Neural-network predictions.

According to ML-r2SCAN+U on a learned potential's paths, O vacancy diffusion in MnNb2O6 (No. 60) (ion charge: -2, path: the easiest) has a diffusion barrier of 1.0 eV.
According to ML-r2SCAN on a learned potential's paths, Cr migration by the vacancy mechanism in Cr20Si4NiB7 (I4/mcm) (path: the easiest) has a diffusion barrier of 2.2 eV.
According to ML-r2SCAN on a learned potential's paths, O migration by the vacancy mechanism in Ru6O (P-31c) (path: the easiest) has a diffusion barrier of 2.5 eV.
At the ML-HSE06 on a learned potential's paths level, interstitial Ba (Ba_i) diffusion in Ba4Zr3CeO12 (No. 107) (ion charge: 2, path: the easiest) shows a diffusion barrier of 0.2 eV.
According to ML-r2SCAN on a learned potential's paths, interstitial Bi (Bi_i) diffusion in BiSc3O6 (No. 206) (ion charge: 3, path: the easiest) has a diffusion barrier of 0.9 eV.
At the ML-r2SCAN on a learned potential's paths level, Ba migration by the vacancy mechanism in Ba2Y2O5 (Ima2) (charge: 2, path: the easiest) shows a diffusion barrier of 1.4 eV.
At the ML-HSE06 on a learned potential's paths level, Cd vacancy diffusion in MgCdTe2 (No. 115) (ion charge: 2, path: the easiest) shows a diffusion barrier of 0.9 eV.
At the ML-r2SCAN on a learned potential's paths level, As vacancy diffusion in As2Te2Se (No. 166) (ion charge: 3, path: the easiest) shows a diffusion barrier of 1.0 eV.
According to ML-r2SCAN on a learned potential's paths, Mo migration by the vacancy mechanism in Mo2N (Pbcn) (path: the easiest) has a diffusion barrier of 2.2 eV.
At the ML-r2SCAN on a learned potential's paths level, Ta vacancy diffusion in TaW (No. 227) (path: the easiest) shows a diffusion barrier of 1.2 eV.
According to ML-r2SCAN+rVV10 on a learned potential's paths, I vacancy diffusion in Eu4OI6 (No. 186) (ion charge: -1, path: the easiest) has a diffusion barrier of 0.6 eV.
According to ML-r2SCAN on a learned potential's paths, Li vacancy diffusion in Li3(ClO3)2(Cl3) (No. 36) (ion charge: 1, path: the easiest) has a diffusion barrier of 0.4 eV.